README: all listed values are machine-learned estimates of what the stated method would give and should not be cited as calculations or measurements. Some random noise has been added.

Note on the La_Al substitutional defect next to substitutional Si on the N site in AlN (P63mc): association energy (energy released on pairing, with all species neutral) with ML-HSE06 is about 1.9 eV.
Result for the Nb_Hf substitutional defect immediately neighbouring Co occupying one Hf site in HfSiO4, ML-HSE06 level, complex binding energy (sum of the two neutral formation energies minus that of the neutral pair): 5.6 eV.
Within ML-HSE06, the pair binding strength (energy by which the neutral pair lies below its separate neutral constituents) for the first-neighbour pair formed by a single Ga vacancy and the Al_Zn substitutional defect in InGaZnO4 comes to 2.75 eV.
With the ML-HSE06 functional, the neutral-pair binding energy (positive when the pair is more stable than its separate neutral parts) for the nearest-neighbour pair of the N interstitial and an extra C atom between lattice sites in MgO works out to 3.8 eV.
Note on a pair of adjacent defects in WS2 (P63/mmc) comprising Y occupying one W site and a vacant S site (remark: all defects neutral): pair binding energy with ML-HSE06 is about 1.0 eV.
Q: What is the ML-HSE06 pair stabilization energy (energy saved by combining two neutral defects into a neutral complex) for monoclinic ZrO2 containing a single Nb interstitial and the Ru_Zr substitutional defect as nearest neighbours? A: 6.8 eV.
For the association energy (energy released on pairing, with all species neutral) for WSe2 (P63/mmc) containing a single P atom replacing W and the P_Se substitutional defect as nearest neighbours, the ML-HSE06 value is 0.2 eV.
If you need the pair stabilization energy (energy saved by combining two neutral defects into a neutral complex) for the nearest-neighbour pair of an added Co atom on top of the layer and the Cl_Se substitutional defect in monolayer WSe2, ML-HSE06 gives 1.73 eV.
Result for one Br atom in place of a host O atom and the Pt interstitial side by side in tetragonal SrTiO3, ML-HSE06 level, pair binding strength (energy by which the neutral pair lies below its separate neutral constituents): -0.2 eV.
Going by ML-HSE06, the pair dissociation energy (energy needed to split the neutral pair into isolated neutral defects) for a single O vacancy immediately neighbouring Re at a site normally held by Mg in MgO (Fm-3m) should be 2.3 eV.
